Neural-network predictions for real and hypothetical materials

ML-r²SCAN run on ordered Hf2Ga0.5Al0.5N [P-6m2, no. 187] finished: Young modulus = 284 GPa
ML-r²SCAN run on PbW6S8 [P-62m, no. 189] finished: real part ε1 of the complex permittivity for 633 nm light = 16.1
ML-r²SCAN+rVV10 shifted to the HSE06 gap run on TlPbCl2Br [Cmcm, no. 63] finished: refractive index extrapolated to infinite wavelength = 2.15
ML-r²SCAN run on Hf6InP2 [P-3m1] finished: R(633 nm) = 53.8 %
ML-r²SCAN run on Rb6Th3SiIr3O20 [R3] finished: lattice vibrational free energy at 298 K = 17 meV/atom
ML-r²SCAN+U+rVV10 run on NH4Co(HCO2)Cl2 [C2/c] finished: bulk modulus B = 24 GPa
ML-r²SCAN run on Pd3Ag [Cmcm] finished: fraction of daylight transmitted by a 10-nm-thick film = 26.1 %
ML-r²SCAN+U run on BaLaCoNbO6 [P1, no. 1] finished: energy difference from the first conduction band to the next with the same spin = 0.08 eV
ML-r²SCAN run on LaNiCuZn5 [Imm2, no. 44] finished: S-wave velocity VS = 1.89 km/s
ML-r²SCAN+U run on BaNi4O8 [R3m, no. 160] finished: estimated smallest valence-to-conduction band separation at the same k-point = 0.69 eV
ML-r²SCAN+rVV10 and r²SCAN run on Tl2I3 [C2/m] finished: effective mass of the electron polaron = 1.14 mₑ
ML-r²SCAN+rVV10 and r²SCAN run on Ca6HfS8 [Fm-3m, no. 225] finished: dimensionless Fröhlich hole–phonon coupling constant = 2.27